Machine-learning estimates, not calculations

When Ru interstitial with charge 0 in monoclinic ZrO2 is calculated with surrogate r2SCAN, the migration barrier is 2.51 eV. When a nearest-neighbor pair of Se substituting for O and substitutional S on the O sublattice in corundum (Al2O3) is calculated with ML-predicted HSE06, the binding energy, neutral complex from neutral partners is 0.3 eV.